Estimates for ideal, clean interfaces

R-3 Y6WO12(01-12) on R-3m AgScO2(01-12) by ML-estimated r²SCAN+rVV10 -> work of separation 1.37 J m⁻²
tetragonal Mo2N(101)/α-Ga(100) by ML-estimated r²SCAN+rVV10 -> work of separation 3.69 J m⁻²
cubic SiC2N4(100)/cubic K2PtCl6(100) by ML-estimated r²SCAN+rVV10 -> work of separation 0.76 J m⁻²
D8m W5Si3(110)/CrSi2-type TaGe2(10-10) by ML-estimated r²SCAN+rVV10 -> work of separation 3.63 J m⁻²
cubic LaRu2(100)/tetragonal BaSrTi2O6(100) [perovskite (110)] by ML-estimated r²SCAN+rVV10 (remark: this method failed a lab check: work of separation) -> work of separation 1.7 J m⁻²
R-3m HgIn(10-14) on Fm-3m BaF2(110) by ML-estimated r²SCAN+rVV10 (remark: this method failed a lab check: work of separation) -> work of separation 0.46 J m⁻²
high-temperature BaGeO3(001)/orthorhombic LaRhO3(110) by ML-estimated r²SCAN+rVV10 -> work of separation 1.35 J m⁻²
monoclinic ZrTe3(10-1)/hexagonal Zr5Ge3(10-10) by ML-estimated r²SCAN+rVV10 -> work of separation 2.48 J m⁻²
Pm-3m NbRh3(110) on Fm-3m Ir(111) by ML-estimated r²SCAN+rVV10 -> work of separation 4.88 J m⁻²
cubic Fe3O4(100)/tetragonal RbN3(112) by ML-estimated r²SCAN+rVV10 (remark: this method failed a lab check: work of separation) -> work of separation 1.05 J m⁻²
hexagonal Pd2Ge(10-10)/orthorhombic MoGe2(101) by ML-estimated r²SCAN+rVV10 -> work of separation 2.92 J m⁻²
tetragonal MoSi2(110)/cubic GaAs(110) by ML-estimated r²SCAN+rVV10 (remark: this method failed a lab check: work of separation) -> work of separation 1.44 J m⁻²